Estimates, from a fitted model

Each compound, then its ML-estimated bandgap [eV]
Na2Ga0.4In1.6GeSe6 | 2.47
La1.51Bi0.49S3 | 1.55
TmN0.99C0.01 (Fm-3m, #225) | 1.83
Ba3Sb4S9 | 2.02
RbAlSe2 | 3.53
Nb0.9Ta0.1F5 | 6.13
Ba7Ga3O9F5 | 4.88
CsN10 | 4.77
PO0.5S0.5I | 2.30
InHg4As3.42Br2.58 | 1.61
Sr2YSbO6 | 4.14
Na3AlAs2 | 1.36
Mg0.24Zn3.76Sb3 | 0.65
MgK2Nb2O7 | 4.05
CuS0.5O0.5 | 1.34
In0.46Sb1.54Se2.92S0.08 | 1.08
Na0.1Ag0.9I | 2.37
ZnC2N4H2 | 4.57
Mn2Zn4Mo2H2O15 | 2.57
Zn2W3S8 | 1.31
EuMn2Bi2 | 0.16
Rb2Al12S19 | 3.61
Sr2NiOsO6 | 0.62
CeLiO2 | 2.79
RbAg7O4 (P4/n, #85) | 1.46
CuInS0.2Te1.8 | 0.93
Pb0.52Ca0.48Se | 1.48
Ti(GeO3)2 | 3.47
GaGeSe3 | 1.89
Er0.6Sc0.4Ni0.96Sb | 0.13
Cs2RbRhF6 | 3.40
Pt(IO3)2 | 2.01